Machine-learning estimates, not calculations

[surrogate r2SCAN+rVV10] Ca(001)/MgWO4(010) interface (remark: this method failed a lab check: a work of adhesion's change between two substrates): interface separation energy = 1.41 J m-2
[surrogate r2SCAN+rVV10] Ru5Si3(010) deposited on NbIr(100): work of separation per unit area = 4.84 J m-2
[surrogate r2SCAN+rVV10] LuIr2(100) deposited on GeSe(001) (remark: this method failed a lab check: work of separation): work of separation per unit area = 2.22 J m-2
[surrogate r2SCAN+rVV10] Cd(0001) on BeAl2O4(100) (olivine structure) (remark: this method failed a lab check: a work of adhesion's change between two substrates): interface separation energy = 1.07 J m-2